Sample: Mn2Tl1.9Cd0.1O7. Known ML-estimated bulk modulus B: 191 GPa.
Sample: CoK2GeO4. Known ML-estimated highest optical phonon frequency: 786 cm⁻¹.
Sample: Sc2SiTe. Known ML-estimated thermal conductivity: 12.9 W/(m K).
Sample: Ba0.08Sr0.92SnO3. Known ML-estimated thermal conductivity: 4.27 W/(m K).
Sample: Cu0.3Zn0.7TiO3 (R-3, #148). Known ML-estimated lattice parameter c: 11.43 ångströms.
Sample: Cu2LiAsO5. Known ML-estimated band gap: 3.02 eV.
Sample: CdMgBiF (P4/nmm). Known ML-estimated lattice parameter: 3.970 Å.
Sample: Pb0.09Sr0.91Zr0.995Mn0.005O3. Known ML-estimated direct gap: 4.19 eV.
Sample: Cu3S. Known ML-estimated enthalpy of formation: -0.20 eV per atom.
Sample: SiAsRu. Known ML-estimated band gap: 1.80 eV.
Sample: FeCoCu0.4Ni0.6Pt (space group Fm-3m, #225). Known ML-estimated hardness: 1.3 GPa.
Sample: CuGa0.88In0.12Te2. Known ML-estimated band gap: 1.29 eV.
Sample: chromium selenide bromide (CrSeBr). Known ML-estimated bulk modulus B: 17.5 GPa.
Sample: AlF11Sr2Zn2. Known ML-estimated bulk modulus B: 72 GPa.
Sample: Y3NdCa7SiO11. Known ML-estimated zero-frequency dielectric constant: 18.6.
Sample: Bi2Ba2Yb (P-3m1, #164). Known ML-estimated Debye characteristic temperature: 160 kelvin.